Surrogate-model predictions

{"compound": "wurtzite GaN", "space_group": "P63mc", "system": "Mo on Ga's site next to interstitial Co", "method": "surrogate HSE", "complex binding energy (positive means attraction) for Mo_Ga^0 + Co_i^+ + e⁻ → (Mo_Ga-Co_i)^0 [eV]": 0.84}
{"compound": "C", "space_group": "Fd-3m", "system": "Bi on C's site next to interstitial K", "method": "ML-HSE", "remark": "shallow levels aren't counted", "transition level ε(2+/+) measured from the VBM [eV]": 2.22}
{"compound": "Ge", "system": "silver–hydrogen complex (Ag_Ge–H_i)", "method": "ML-estimated HSE", "remark": "shallow levels aren't counted", "transition level ε(0/-) measured from the VBM [eV]": 0.33}
{"compound": "theta-Al2O3", "space_group": "C2/m", "system": "Ag on Al's site next to Ga on O's site", "method": "ML-estimated HSE", "complex binding energy (positive means attraction) for Ag_Al^2- + Ga_O^+ → (Ag_Al-Ga_O)^- [eV]": 2.28}
{"compound": "ordered zinc blende SiGe", "system": "chromium diffusing interstitially, 2+ charge state", "method": "ML-r²SCAN", "migration barrier [eV]": 0.8}
{"compound": "rutile SnO2", "space_group": "P42/mnm", "system": "F on O's site next to Te on O's site", "method": "surrogate HSE", "complex binding energy (positive means attraction) for F_O^+ + Te_O^2+ → (F_O-Te_O)^3+ [eV]": -0.25}
{"compound": "bixbyite In2O3", "space_group": "Ia-3", "system": "barium–tantalum complex (BaIn–TaIn)", "method": "ML-predicted HSE", "complex binding energy (positive means attraction) for neutral defects [eV]": 2.81}
{"compound": "wurtzite AlN", "space_group": "P63mc", "system": "Cd on Al's site next to Ti on Al's site", "method": "ML-estimated HSE", "remark": "shallow levels aren't counted", "transition level ε(0/-) measured down from the CBM [eV]": 1.49}
{"compound": "monoclinic Ga2O3", "system": "cadmium–silicon complex (CdGa–SiGa)", "method": "ML-HSE", "complex binding energy (positive means attraction) for Cd_Ga^- + Si_Ga^+ → (Cd_Ga-Si_Ga)^0 [eV]": 0.57}
{"compound": "rhombohedral LaAlO3", "system": "germanium diffusing interstitially, 4+ charge state", "method": "ML-predicted r²SCAN", "migration barrier [eV]": 1.74}
{"compound": "zinc blende ZnS", "space_group": "F-43m", "system": "silver–strontium complex (AgZn–SrZn)", "method": "ML-predicted HSE", "complex binding energy (positive means attraction) for neutral defects [eV]": 0.12}
{"compound": "HfO2", "space_group": "Pca2_1", "system": "strontium–lithium complex (Sr_Hf–Li_i)", "method": "estimated HSE", "complex binding energy (positive means attraction) for Sr_Hf^2- + Li_i^+ → (Sr_Hf-Li_i)^- [eV]": 0.57}
{"compound": "CaF2", "space_group": "Fm-3m", "system": "K on Ca's site next to interstitial H", "method": "surrogate HSE", "remark": "shallow levels aren't counted", "transition level ε(2+/+) measured from the VBM [eV]": 0.55}
{"compound": "hexagonal La2O3", "system": "chlorine diffusing interstitially, 1+ charge state", "method": "estimated r²SCAN", "migration barrier [eV]": 1.2}
{"compound": "monoclinic ZrO2", "space_group": "P21/c", "system": "Nb on Zr's site next to Ti on Zr's site", "method": "ML-estimated HSE", "complex binding energy (positive means attraction) for Nb_Zr^+ + Ti_Zr^- → (Nb_Zr-Ti_Zr)^0 [eV]": 0.28}
{"compound": "α-BeO", "system": "arsenic–tungsten complex (AsO–WBe)", "method": "ML-estimated HSE", "complex binding energy (positive means attraction) for As_O^- + W_Be^2+ → (As_O-W_Be)^+ [eV]": 3.24}